Task: estimate the ML-r²SCAN result for the Ti₂N/3C-SiC(100) interface.
Answer: specific interface energy γ_i 1.7 J m⁻²

Q: What does ML-HSE06 give for KAuPSe2S [C2/m]?
A: The predicted energy gap is 1.9 eV.

Q: What does ML-r²SCAN give for orthorhombic ScV₅Cr₆ [Cmmm]?
A: The free-carrier plasma frequency is 4.2 eV.

Q: What does ML-r²SCAN+rVV10 give for amorphous In–Si–Sn–O (32.6 at.% In, 3.9 at.% Si, 2.3 at.% Sn and 61.2 at.% O) (remark: a learned potential made the glass)?
A: The density (d) is 6.5 g/cm^3.

Task: estimate the ML-r²SCAN with HSE06 band edges result for the YPd₃/4H-SiC(000-1) interface (remark: this method failed a lab check).
Answer: n-SBH 1.5 eV

Q: What does an ML model of the study of adsorption in HSE06+D4 (starting from r²SCAN's structures) give for a (110)-oriented surface of monoclinic KLuGe₂O₆ [C2/c]?
A: The OH adsorption energy (HSE06+D4) is 1.9 eV.

Q: What does ML-r²SCAN give for tetragonal MnPd₁₄Sn [P4/mmm]?
A: The free-carrier plasma frequency is 4.4 eV.

Task: estimate the ML-r²SCAN result for one indium and one yttrium atom with their lattice sites swapped in tetragonal YInP [I4/mmm] (charge: 0).
Answer: energy required to interchange two atoms on nearby lattice sites 2.5 eV

Q: What does ML-r²SCAN+rVV10 give for monoclinic K₄CaCd₃P₁₆ [Cc]?
A: The predicted energy gap is 1.8 eV.

Q: What does ML-r²SCAN+D3 give for amorphous GeSiSeS (atomic ratio Ge:Si:Se:S = 34:21:29:16) (remark: a learned potential made the glass)?
A: The formation energy per atom is -0.2 eV atom⁻¹.

Q: What does ML-r²SCAN+rVV10 give for rhombohedral Ga₂S₃ [R-3m]?
A: The m_e* is 0.3 mₑ.

Task: estimate the ML-r²SCAN result for tetragonal AgMg₂InTe₄ [I-42m].
Answer: ε_inf 6.7

Task: estimate the ML-r²SCAN result for KZn2IO6 [Fm-3m].
Answer: ε_inf 3.9

Task: estimate the ML-r²SCAN+rVV10 with HSE06 band edges result for Ca₄Al₆O₁₃(100) (I-43m) covered by SrNb₂O₆(100) (Pnma).
Answer: ΔE_v (SrNb₂O₆ relative to Ca₄Al₆O₁₃) -0.7 eV

Task: estimate the ML-r²SCAN+rVV10 result for rhombohedral SrCaNI [R-3m].
Answer: effective mass of a hole (m*_h) 8 mₑ

Q: What does ML-r²SCAN+rVV10 give for monoclinic Sr₂ThZrBr₆Cl₆ [C2]?
A: The m_e* is 14 mₑ.

Task: estimate the ML-r²SCAN result for amorphous Sn–Ta–O–N (30.8 at.% Sn, 3 at.% Ta, 60.2 at.% O and 6 at.% N) (remark: a learned potential made the glass).
Answer: predicted band gap including tail states 2.4 eV

Q: What does ML-r²SCAN+rVV10 give for P24ZrSb7S48 [P-4m2]?
A: The bulk modulus K is 22 GPa.

Task: estimate the ML-r²SCAN result for orthorhombic CaLa₂Al₃ [Cmmm].
Answer: free-carrier plasma frequency 3.2 eV

Task: estimate the ML-r²SCAN+U result for triclinic IrV(PO₄)₂F₂ [P-1].
Answer: formation enthalpy -2.2 eV atom⁻¹

Q: What does ML-r²SCAN give for the LaRu₂/6H-SiC(000-1) interface?
A: The specific interface energy γ_i is 0.6 J m⁻².

Q: What does ML-r²SCAN+rVV10 give for the (010) surface of La(C6H4O3F)(SeO4)·2H2O [P-1]?
A: The IP is 6.4 eV.

Q: What does ML-r²SCAN give for a (40-1)-oriented surface of monoclinic Ti₂Mn₃B₄ [C2/m]?
A: The surface formation energy is 2.7 J m⁻².

Task: estimate the ML-r²SCAN result for Ge as a dilute alloying solute in hexagonal Zn [P6₃/mmc].
Answer: enthalpy of dissolution of the solute from its elemental form 0.6 eV

Task: estimate the ML-r²SCAN with hybrid band edges result for the InAs–Ba₀.₈La₀.₂O₁.₁ interface (remark: a learned potential made the glass; this method failed a lab check).
Answer: conduction-edge offset (Ba₀.₈La₀.₂O₁.₁ relative to InAs) 2.5 eV

Q: What does ML-r²SCAN+rVV10 give for a (22-3)-oriented surface of monoclinic Zn₃Sb₂As₄ [Cm]?
A: The surface formation energy is 0.6 J m⁻².

Q: What does ML-r²SCAN give for a (10-12)-oriented surface of hexagonal Y₂AgIn₂ [P6₃/mmc]?
A: The vacuum work function is 3.6 eV.

Q: What does ML-HSE06 give for a (101)-oriented surface of monoclinic Sr₂MgO₂(SO₄) [P2₁] (from the bulk band edges)?
A: The IP is 6.0 eV.

Q: What does ML-r²SCAN give for cubic MgPt(CN)₆ [Fm-3m]?
A: The effective mass of a hole (m*_h) is 4 mₑ.

Q: What does ML-r²SCAN give for trigonal Ag₄₂IrPd₁₄Pt₃Au₄ [P3]?
A: The predicted energy gap is 0.0 eV.

Q: What does ML-r²SCAN+U give for triclinic Y₂FePtO₆ [P-1]?
A: The bulk modulus K is 173 GPa.

Task: estimate the ML model of a learned potential result for amorphous GeTeSe (atomic ratio Ge:Te:Se = 43:38:19).
Answer: mass per unit volume 5.1 g/cm^3